| Formula | Symmetry | Functional | Electron mass (along c) [m_e] |
|---|---|---|---|
| RbZn₂(InO₃)Cl₂ | No. 155 | ML-r2SCAN | 0.50 |
| C13H8F2S | C2/c | ML-r2SCAN+rVV10 | 3.4 |
| CsNaGa₂Sb₄ | No. 15 | ML-r2SCAN+rVV10 | 0.36 |
| InAsSe₃ | No. 36 | ML-r2SCAN+rVV10 | 0.33 |
| Hg₂Pt₃Se₈ | No. 166 | ML-r2SCAN | 0.268 |
| Cr₂H₄CuN₅O₅ | No. 2 | ML-r2SCAN+rVV10 | 9.1 |
| BaMg2Al2N4 | Cm | ML-r2SCAN | 1.12 |
| ZnP₂N₄ | No. 82 | ML-r2SCAN | 0.70 |
| Rb₂Ra(N₃)₄ | No. 29 | ML-r2SCAN | 3.4 |
| Sr₇CaMnSn₇O₂₄ | No. 160 | ML-r2SCAN+U | 1.12 |
| Rb3Os2NCl10 | I4/mmm | ML-r2SCAN+rVV10 | 7.0 |
| PdRe₂O₈ | No. 147 | ML-r2SCAN+rVV10 | 16.4 |